Machine-learning estimates, not calculations

We ran ML-r²SCAN+rVV10 on hexagonal YSi₂ (101̄0) on Sr₃Ti₂O₇ (001) (remark: this method failed a lab check: work of separation) and found that its interface separation energy is 1.41 J m-2.

When hexagonal Co (0001) on MoSe₂ (0001) is calculated with ML-r²SCAN+rVV10 (remark: this method failed a lab check: work of separation), the interface separation energy is 1.1 J m-2.

When ZrTe₂ (0001) on Sc₂O₂S (0001) is calculated with ML-r²SCAN+rVV10 (remark: this method failed a lab check: work of separation), the interface separation energy is 0.26 J m-2.

When KNbO₃ (100) on monoclinic Al₂O₃ (100) is calculated with ML-r²SCAN+rVV10, the interface separation energy is 0.75 J m-2.

When Pm-3m SmRh(110) on Pm-3m Ca3PN(100) is calculated with ML-r²SCAN+rVV10 (remark: this method failed a lab check: work of separation), the interface separation energy is 1.53 J m-2.

We ran ML-r²SCAN+rVV10 on Hf₂Si (101) on body-centered cubic W (110) and found that its interface separation energy is 4.24 J m-2.

When P4/nmm NaMgAs(101) on Pmna PdP2O6(010) is calculated with ML-r²SCAN+rVV10, the interface separation energy is 1.11 J m-2.

We ran ML-r²SCAN+rVV10 on TmIn₃ (111) on Ho₂O₂Se (0001) (remark: this method failed a lab check: work of separation) and found that its interface separation energy is 1.12 J m-2.

When RhTe (101̄1) on hexagonal Co (0001) is calculated with ML-r²SCAN+rVV10, the interface separation energy is 2.6 J m-2.

We ran ML-r²SCAN+rVV10 on Pd₄S (001) on GeSb₂Te₄ (0001) (remark: this method failed a lab check: work of separation) and found that its interface separation energy is 1.81 J m-2.

We ran ML-r²SCAN+rVV10 on ZrTe₂ (0001) on TaN (101̄0) (P6̄m2) and found that its interface separation energy is 0.41 J m-2.

When Fm-3m Rh(110) on Cmc21 Rb2S3(100) is calculated with ML-r²SCAN+rVV10 (remark: this method failed a lab check: work of separation), the interface separation energy is 2.08 J m-2.